ML estimates for possibly hypothetical materials.

ML-r2SCAN gives crystalline Os3IrN4 in contact with amorphous Al2O3 (remark: a learned potential made the glass) a unrelaxed work of separation of 1.3 J/m². ML-r2SCAN predicts that Mo3Ca in contact with amorphous ZrO2 (remark: a learned potential made the glass) has a unrelaxed work of separation of 2.9 J/m². ML-r2SCAN gives largely disordered Ni3La in contact with amorphous HfO2, interfacial oxygen 4.5 nm⁻² (remark: a learned potential made the glass) a unrelaxed work of separation of 3.2 J/m². ML-r2SCAN predicts that HfSc in contact with amorphous ZrO2 (remark: a learned potential made the glass) has a unrelaxed work of separation of 4.7 J/m². ML-r2SCAN predicts that largely disordered Mo3La in contact with amorphous ZrO2 (remark: a learned potential made the glass) has a unrelaxed work of separation of 3.8 J/m². ML-r2SCAN predicts that crystalline SnYN2 in contact with amorphous HfSiO4 (remark: a learned potential made the glass) has a unrelaxed work of separation of 1.4 J/m². ML-r2SCAN gives CoHf in contact with amorphous HfO2 (remark: a learned potential made the glass) a unrelaxed work of separation of 3.5 J/m². ML-r2SCAN gives Ru3Mo in contact with amorphous HfO2 (remark: a learned potential made the glass) a unrelaxed work of separation of 2.2 J/m². ML-r2SCAN gives crystalline Ta3CaC4 in contact with amorphous SiO2 (remark: a learned potential made the glass) a unrelaxed work of separation of 1.6 J/m². ML-r2SCAN gives WSb on amorphous HfO2 (remark: a learned potential made the glass) a unrelaxed work of separation of 0.3 J/m². ML-r2SCAN predicts that crystalline Sn3Sc in contact with amorphous Al2O3, interfacial oxygen 4.5 nm⁻² (remark: a learned potential made the glass) has a unrelaxed work of separation of 2.7 J/m². ML-r2SCAN predicts that Ru3Ta on amorphous HfSiO4 (remark: a learned potential made the glass) has a unrelaxed work of separation of 1.4 J/m². ML-r2SCAN gives Pt3La in contact with amorphous ZrO2, interfacial oxygen 7 nm⁻² (remark: a learned potential made the glass) a unrelaxed work of separation of 3.3 J/m². ML-r2SCAN predicts that Nb3Ba in contact with amorphous Al2O3 (remark: a learned potential made the glass) has a unrelaxed work of separation of 1.9 J/m². ML-r2SCAN gives Ni3Nb in contact with amorphous HfO2 (remark: a learned potential made the glass) a unrelaxed work of separation of 2.3 J/m². ML-r2SCAN predicts that crystalline Hf3CoN4 in contact with amorphous SiO2 (remark: a learned potential made the glass) has a unrelaxed work of separation of 0.8 J/m². ML-r2SCAN gives largely disordered ZnW in contact with amorphous Al2O3 (remark: a learned potential made the glass) a unrelaxed work of separation of 2.1 J/m². ML-r2SCAN gives crystalline Ti3TaN4 in contact with amorphous HfSiO4, interfacial oxygen 2 nm⁻² (remark: a learned potential made the glass) a unrelaxed work of separation of 2.0 J/m². ML-r2SCAN predicts that Ir3Zr on amorphous HfO2 with 7 O/nm² between them (remark: a learned potential made the glass) has a unrelaxed work of separation of 3.6 J/m². ML-r2SCAN gives Y3Ni in contact with amorphous Al2O3 (remark: a learned potential made the glass) a unrelaxed work of separation of 3.8 J/m². ML-r2SCAN gives Mg3Al on amorphous ZrO2 (remark: a learned potential made the glass) a unrelaxed work of separation of 2.0 J/m². ML-r2SCAN predicts that crystalline MoHf in contact with amorphous ZrO2, interfacial oxygen 2 nm⁻² (remark: a learned potential made the glass) has a unrelaxed work of separation of 4.0 J/m². ML-r2SCAN predicts that AuCr on amorphous Al2O3 with 7 O/nm² between them (remark: a learned potential made the glass) has a unrelaxed work of separation of 2.2 J/m². ML-r2SCAN gives crystalline RhW in contact with amorphous HfO2 (remark: a learned potential made the glass) a unrelaxed work of separation of 2.6 J/m². ML-r2SCAN gives crystalline LaPd in contact with amorphous HfO2, interfacial oxygen 2 nm⁻² (remark: a learned potential made the glass) a unrelaxed work of separation of 3.3 J/m². ML-r2SCAN predicts that Re3Be in contact with amorphous ZrO2 (remark: a learned potential made the glass) has a unrelaxed work of separation of 3.1 J/m². ML-r2SCAN gives Sn in contact with amorphous ZrO2, interfacial oxygen 2 nm⁻² (remark: a learned potential made the glass) a unrelaxed work of separation of 1.7 J/m². ML-r2SCAN predicts that ScPt in contact with amorphous HfO2 (remark: a learned potential made the glass) has a unrelaxed work of separation of 3.1 J/m². ML-r2SCAN predicts that crystalline Zn in contact with amorphous HfO2, interfacial oxygen 7 nm⁻² (remark: a learned potential made the glass) has a unrelaxed work of separation of 3.3 J/m². ML-r2SCAN gives Ba3Ir in contact with amorphous HfO2, interfacial oxygen 7 nm⁻² (remark: a learned potential made the glass) a unrelaxed work of separation of 2.7 J/m². ML-r2SCAN gives Sn3Ir in contact with amorphous ZrO2 (remark: a learned potential made the glass) a unrelaxed work of separation of 0.4 J/m². ML-r2SCAN gives largely disordered HfIr in contact with amorphous HfSiO4 (remark: a learned potential made the glass) a unrelaxed work of separation of 3.2 J/m².